A machine-learned model estimated all of the following values to approximate the stated functional; they are not calculations or measurements. Some random noise has been added.

The surrogate HSE06 number for the complex binding energy (sum of the two neutral formation energies minus that of the neutral pair) of the nearest-neighbour pair of Pt at an interstitial site and vanadium at an interstitial site in GaAs (F-43m) is 0.86 eV.
For Ag(111) deposited over Cl at 6.6 atoms per nm² on Zr-ended ZrB2(0001) (aluminium diboride structure) (remark: not checked against measurements), the work of separation (relaxed, with the impurity staying on whichever surface gives the lower energy) expected from surrogate r2SCAN is about 0.3 J/m2.
Result for an interstitial Zn atom with Re occupying one Ga site as its nearest neighbour in GaAs, surrogate HSE06 level, defect-pair binding energy (all species neutral, positive for attraction): 1.01 eV.
If surrogate r2SCAN is used for interstitial Sc sitting between the TiPdGe (relaxed from COD 8102974) film and the Si(001) surface (remark: an idealized interface), the resulting interface segregation energy (referenced to the dopant inside the semiconductor, negative if the best interface site attracts it) is -2.3 eV.
What does surrogate HSE06 give for the binding energy (drop in energy from two distant neutral defects to one neutral pair) of the nearest-neighbour pair of Cl occupying one Ge site and vanadium at an interstitial site in Ge? 2.3 eV.
When Ca on the Si sublattice next to the P_O substitutional defect in Si2N2O (Cmc21) is treated with surrogate HSE06, the pair dissociation energy (energy needed to split the neutral pair into isolated neutral defects) is 1.8 eV.
The short answer is that the surrogate HSE06 pairing energy (isolated neutral defects minus neutral pair, positive if bound) for interstitial Zn adjacent to interstitial Na in Ge is 1.39 eV.
As for the nearest-neighbour configuration of the Zn vacancy and the H_Te substitutional defect in zinc-blende ZnTe, the pair binding energy (energy of the isolated neutral defects minus that of the neutral pair) with surrogate HSE06 comes out at about 1.5 eV.
Entry for substitutional Bi on the Ce site adjacent to C substituting for O in CeO2 (Fm-3m): surrogate HSE06 complex binding energy (sum of the two neutral formation energies minus that of the neutral pair) = 1.86 eV.
We consider the Rh(111)/KTaO3(110) (cubic perovskite structure) boundary decorated with 5.9 atoms of F per square nanometre (remark: this method failed a lab check: a work of adhesion's change between two substrates), for which the surrogate r2SCAN+rVV10 separation energy per unit area (after relaxation, impurity kept on the side that minimizes the energy) is 2.2 J/m².
Surrogate r2SCAN | interstitial Hf at the buried interface of W (bcc)-covered Si(001) (remark: an idealized interface) | segregation energy | about -3.0 eV
The total binding energy that surrogate HSE06 assigns to a single Si3ZnV defect in Ge (Fd-3m) (remark: all defects neutral) is 1.1 eV.
Result for the Ti interstitial at the junction of Hf3Ge2 and Ge(110) (remark: an idealized interface), surrogate r2SCAN level, interfacial segregation energy: -2.91 eV.
The surrogate HSE06 value of the interstitial-to-cluster binding energy for an extra Li atom between lattice sites trapped by a vacant site bordered by four C in substitutional positions in Si (remark: all defects neutral) is 2.82 eV.
Applied to Ag(111)/B-ended W2B(001) (CuAl2 structure) with C at 7.6 atoms per nm² between film and substrate (remark: not checked against measurements), surrogate r2SCAN gives the relaxed separation energy per unit area as about 1.3 J/m2.
Within surrogate r2SCAN, the segregation energy (negative when the best interface site is more stable than a site inside the semiconductor) for one Fe atom in an interstitial position sitting between the Ca5Ge3 film and the Si(110) surface (remark: an idealized interface) comes to about -2.0 eV.
